Surrogate-model predictions

compound; functional; remark; work of separation [J/m²]
Ga₂AsP(100) [zincblende (110)]/KBr(100) stack; estimated r2SCAN+rVV10; -; 0.24
Hf₂S(101̄2)/RbTmO₂(101̄1) stack; estimated r2SCAN+rVV10; this method failed a lab check: work of separation; 1.76
NiSi₂(111)/YGe₃(010) stack; estimated r2SCAN+rVV10; -; 2.32
TaSb₂(101̄)/Os(0001) stack; estimated r2SCAN+rVV10; -; 2.5